Estimated by a model fitted to DFT

Formula  Symmetry  System  Functional  Remark  Result
SnO2  P42/mnm  Br migration by the interstitial mechanism, rutile, charge +1  ML-estimated HSE06  -  migration barrier 0.53 eV
hexagonal GaN  -  Cl_i-Ni_i pair  ML-estimated HSE06  -  E_bind (Fermi level at the conduction band minimum, energy released on pairing) 0.5 eV
h-BN  -  N_B-Na_B pair  surrogate HSE06  -  E_bind (Fermi level at the conduction band minimum, energy released on pairing) 0.98 eV
HfZrO4  Pc  P on Hf's site next to Te on O's site, an ordered alloy  ML-estimated HSE06  shallow levels aren't counted  (+5/+3) thermodynamic transition level above the valence band edge 1.3 eV